Surrogate-model predictions

ML-predicted r2SCAN+rVV10 run on Cmcm Ta3N5(001) on Pnma Ca2Ge(011) finished: work of separation (WoS) = 1.78 J/m^2